All results below come from a machine-learned surrogate that estimates what the named method would give; none is a calculation or measurement. Some random noise has been added.

If surrogate hybrid DFT (HSE06) is used for the Te-vacancy pair (Te_{O}–V_{Sc}) in C-type Sc2O3, the resulting E_b (neutral defects, energy cost of separating the pair) is about 6.0 eV.
If surrogate hybrid DFT (HSE06) is used for a vacancy of In next to vanadium on In's site in InGaZnO4 (P2/m, an ordered alloy), the resulting binding energy (neutral defects, positive means attraction) is about 4.3 eV.
For Br on F's site next to interstitial Mn in CaF2 (Fm-3m), we find the surrogate hybrid DFT (HSE06) pairing energy (energy released on pairing) for neutral defects to be about 0.13 eV.
With exchange and correlation described by surrogate hybrid DFT (HSE06), the binding energy (positive if they attract) (between neutral defects) for the copper interstitial complexed with a zinc-for-silicon substitution in zincblende CSi is 2.41 eV.
Method: surrogate hybrid DFT (HSE06); property: association energy (neutral defects, energy released on pairing); structure: the Ta–N complex (Ta_Sc–N_i) in cubic scandium oxide; value: 4.3 eV.
For the nearest-neighbour configuration of a vacancy left by a missing W atom and Co at a site normally held by W in ML WSe₂, the surrogate hybrid DFT (HSE06) neutral-pair binding energy (positive when the pair is more stable than its separate neutral parts) is about 0.52 eV.
The surrogate hybrid DFT (HSE06) functional places the pairing energy (positive = bound) for neutral pair from neutral constituents for the W-Au pair (W_C–Au_i) in C (carbon) (Fd-3m) at 1.5 eV.
The surrogate hybrid DFT (HSE06) result for the Eb for neutral pair from neutral constituents (isolated defects minus complex) of a defect pair of a native molybdenum interstitial and bromine on the sulfur site in molybdenite (MoS₂) (P6₃/mmc, #194) is about 0.17 eV.
For the complex binding energy (neutral defects, > 0 is attractive) for a S–Nb defect pair (S_C–Nb_i) in cubic diamond (C), the surrogate hybrid DFT (HSE06) value is about 0.9 eV.
In the case of a beryllium–lithium defect pair (Be_Sn–Li_i) in rutile SnO2 (#136), the association energy for neutral defects (isolated defects minus complex) from surrogate hybrid DFT (HSE06) is 3.6 eV.
For the 1NN complex of one Zr atom adsorbed on the sheet with F substituting for Mo in ML MoTe₂, the pair dissociation energy (energy needed to split the neutral pair into isolated neutral defects) at the surrogate hybrid DFT (HSE06) level of theory is about 4.1 eV.
